Estimated by a model fitted to DFT

formula; case; functional; migration barrier [eV]
3C-SiC; migration of the Sn_{Si}–V_{Si} pair, q=-2; estimated hybrid DFT (HSE06); 3.8